These calculated values have been blurred a little, so none is exact.

The approximate DFT-HSE06 number for the binding energy (positive if they attract) (Be_Si(-2) + Mg_Si(-2) → Be_Si–Mg_Si(-4)) of the complex formed by a beryllium atom occupying a silicon lattice site and a magnesium atom occupying a silicon lattice site in 4H-carborundum (remark: Be_Si–Mg_Si(-4) may not be converged) is about -1.99 eV.
We report the approximate DFT-HSE06 migration barrier (within the (0 0 1) plane) for diffusion of the Cl_O-Va_O complex in tetragonal tin(II) oxide (+3 charge state) (remark: The lowest form's or the saddle's largest moves, in the smaller cell and then in HSE06, add up to over 0.8 Å, so HSE06's value is less sure) as about 1.44 eV.
When the complex formed by a silicon atom occupying a gallium lattice site and a silicon atom occupying a gallium lattice site in gallium monophosphide is treated with approximate DFT-HSE06, the transition level above valence band (+1/0) is about 2.02 eV.
Modelling fluorine hopping between interstitial positions in α-quartz germanium(IV) oxide (-1 charge state) with approximate DFT-r2SCAN, one finds that the upper bound on the migration barrier (in all three dimensions) is 0.8 eV.
[approximate DFT-r2SCAN] The upper bound on the migration barrier (in all three dimensions) for silver hopping between interstitial positions in gallium mononitride (+1 charge state) is 0.91 eV.
For the complex formed by a carbon atom occupying a nitrogen lattice site and an yttrium atom occupying an aluminum lattice site in aluminium nitride, the lowest energy found relative to the nearest pair (charge -1, 3.08 Å apart) expected from approximate DFT-r2SCAN is about -1.0 eV.
Q: What is the approximate DFT-r2SCAN energy relative to the main interface site (as an interstitial, in the interior of GaP) for the Br interstitial at the interface between GaP and the Si(001) substrate (1.69×10¹⁴ per cm²)? A: 0.4 eV.
If you need the shift of the band offsets (AlAs less GaAs) for the AlAs/GaAs(001) heterojunction with an interfacial N_As defect (1.56×10¹⁴ per cm²), approximate DFT-r2SCAN gives about 0.0 eV.
The value we adopt for the approximate r2SCAN+rVV10 with HSE06 band edges conduction offset (film less substrate) of TeO3(01-12) deposited on PtF4(010) is about -2.0 eV.
If you need the metastable transition level above valence band (-1/-2) for the complex formed by a calcium atom occupying an aluminum lattice site and a germanium atom occupying an aluminum lattice site in alpha-aluminum(III) oxide (R-3c), approximate DFT-HSE06 gives about 5.33 eV.
The table lists the approximate r2SCAN+rVV10 with HSE06 band edges conduction offset (film less substrate) for I41/amd HfSiO4(110) on P4/nmm PbClF(001) as 1.22 eV.
With the approximate DFT-HSE06 functional, the migration barrier (along [0 0 1]) for titanium hopping between interstitial positions in zircon-type ZrSiO4 (+2 charge state, unpaired electrons: 2) works out to 0.5 eV.
In approximate r2SCAN+rVV10, the work of separation associated with InN(11-20) with a TaN(10-10) (P-6m2) overlayer (remark: this method failed a lab check: work of separation) is 0.80 J/m².
For the Br interstitial at the interface between Si0.5Ge0.5 and the Si(111) substrate (1.95×10¹⁴ per cm²) (remark: another sort of site lies lower; the alloy is an ordered stand-in), the segregation energy (from the interior of Si) expected from approximate DFT-HSE06 is -0.3 eV.
Turning to Si in Ir at 550 K, the approximate DFT-r2SCAN segregation energy at the deepest site amounts to about -1.4 eV.
The approximate r2SCAN+rVV10 with HSE06 band edges value of the hole barrier from the lower sheet into the upper for MoSe2 on HfNCl (remark: this method failed a lab check: barrier for holes) is -1.63 eV.
